Estimates, from a fitted model

For each compound: ML-estimated thermal conductivity [W/(m K)]; ML-estimated formation enthalpy [eV/atom]; ML-estimated bulk modulus [GPa]; ML-estimated volume per atom [Å³ per atom]; ML-estimated highest optical mode frequency [cm^-1]
CaAsPbS3F, 0.78 -1.34 35.5 22.6 455
In0.06Ga0.94I3, 0.96 -0.61 10.6 41.2 240
PrCr4Fe3O11, 3.98 -2.31 193 10.36 694
Zn0.5Be0.5Se, 8.8 -0.90 76 19.70 507
K2Bi0.15S0.85O4, 1.17 -2.00 29.1 16.00 1196
Ge2S3, 3.04 -0.42 19.6 23.3 425
K0.5Ag0.5TaO3, 2.70 -2.58 168 12.85 875
YbZn2Bi2, 1.92 -0.41 46.0 27.3 165